# Approximate values from a learned model for materials that may not exist (not simulated directly)

amorphous Ge18Ga13Te69 was studied in ML-r2SCAN with HSE06's shift (remark: a learned potential made the glass; this method failed a lab check), where its predicted Tauc gap equals 0.62 eV.
glassy Zr0.49Si0.26Hf0.16La0.09Ox was studied in ML-r2SCAN with HSE06's shift (remark: a learned potential made the glass; this method failed a lab check), where its predicted Tauc gap equals 5.41 eV.
glassy Sb–Te (41 at.% Sb and 59 at.% Te) was studied in ML-r2SCAN with HSE06's shift (remark: a learned potential made the glass; this method failed a lab check), where its predicted Tauc gap equals 0.64 eV.
Within ML-r2SCAN with HSE06's shift, amorphous Ti76Nb20Pb4 oxide (remark: a learned potential made the glass; this method failed a lab check) is found to have a predicted Tauc gap of 3.96 eV.
amorphous Si64Zr23Mg13 oxide was studied in ML-r2SCAN with HSE06's shift (remark: a learned potential made the glass; this method failed a lab check), where its predicted Tauc gap equals 5.84 eV.
glassy Bi-Al-Sc-O-N (cation ratio Bi:Al:Sc = 71:18:11, N/(N+O) = 0.17) was studied in ML-r2SCAN with HSE06's shift (remark: a learned potential made the glass; this method failed a lab check), where its predicted Tauc gap equals 2.77 eV.
amorphous Pd42W27Sn19As12 oxide was studied in ML-r2SCAN with HSE06's shift (remark: a learned potential made the glass; this method failed a lab check), where its predicted Tauc gap equals 3.52 eV.
Within ML-r2SCAN with HSE06's shift, glassy Si-Zr-O-N (cation ratio Si:Zr = 76:24, N/(N+O) = 0.43) (remark: a learned potential made the glass; this method failed a lab check) is found to have a predicted Tauc gap of 3.83 eV.
glassy Si-B-La-O-N (cation ratio Si:B:La = 57:26:17, N/(N+O) = 0.28) was studied in ML-r2SCAN with HSE06's shift (remark: a learned potential made the glass; this method failed a lab check), where its predicted Tauc gap equals 5.22 eV.
glassy Ag–Se (32 at.% Ag and 68 at.% Se) was studied in ML-r2SCAN with HSE06's shift (remark: a learned potential made the glass; this method failed a lab check), where its predicted Tauc gap equals 0.72 eV.
Within ML-r2SCAN with HSE06's shift, glassy Si–Sb (18 at.% Si and 82 at.% Sb) (remark: a learned potential made the glass; this method failed a lab check) is found to have a predicted Tauc gap of 0.40 eV.
glassy Si-Zr-O-N (cation ratio Si:Zr = 96:4, N/(N+O) = 0.36) was studied in ML-r2SCAN with HSE06's shift (remark: a learned potential made the glass; this method failed a lab check), where its predicted Tauc gap equals 4.36 eV.
Within ML-r2SCAN with HSE06's shift, glassy Si-B-Al-O-N (cation ratio Si:B:Al = 45:35:20, N/(N+O) = 0.4) (remark: a learned potential made the glass; this method failed a lab check) is found to have a predicted Tauc gap of 5.30 eV.
Within ML-r2SCAN with HSE06's shift, amorphous Ge24S60Se16 (remark: a learned potential made the glass; this method failed a lab check) is found to have a predicted Tauc gap of 2.24 eV.
glassy BiSrTiOx (Bi:Sr:Ti = 83:11:6) was studied in ML-r2SCAN with HSE06's shift (remark: a learned potential made the glass; this method failed a lab check), where its predicted Tauc gap equals 3.04 eV.
Within ML-r2SCAN with HSE06's shift, glassy Nb-Sn-O-N (cation ratio Nb:Sn = 56:44, N/(N+O) = 0.62) (remark: a learned potential made the glass; this method failed a lab check) is found to have a predicted Tauc gap of 2.40 eV.